Rough figures, taken from calculations and perturbed at random.

Here the migration barrier (along [0 0 1]) for migration of the Al interstitial in orthorhombic disilicon dinitride oxide (Cmc2$_{1}$, q=+3) is given by approximate HSE06 as 0.58 eV.
If approximate r2SCAN with HSE06 band edges is used for the NiAs/BeTe (110) contact (remark: this method failed a lab check: a barrier's change between two contacts on one III–V crystal; this method failed a lab check: a barrier's change between two nitrides or other such compounds on Si or Ge), the resulting electron barrier is 1.53 eV.
What does approximate HSE06 give for the metastable transition level above valence band (0/-1) of F replacing N paired with Zn replacing Ga in wurtzite gallium mononitride (P6$_{3}$mc)? 2.8 eV.
Turning to Ti replacing Hf paired with an interstitial H atom in ferroelectric orthorhombic hafnium(IV) oxide, the approximate PBE0 binding energy (positive if they attract) (Ti_Hf(+1) + H_i(+1) → Ti_Hf–H_i(+2)) amounts to 0.06 eV.
According to approximate HSE06 (Ansatz, unrelaxed), the shift of the electron barrier for the antimony impurity occupying germanium site 3 in plane 4, surrounded by 1 Ge and 3 Si, at an amorphous Ti$_{0.50}$(Si,Ge)0.50 contact on Si$_{0.5}$Ge$_{0.5}$ (sample 4) equals -0.6 eV.
According to approximate HSE06, the segregation energy (from the interior of Ge) for interstitial Li at the Ge/Si(110) interface (1.59 × 10¹⁴ atoms per square centimeter) equals about -0.05 eV.
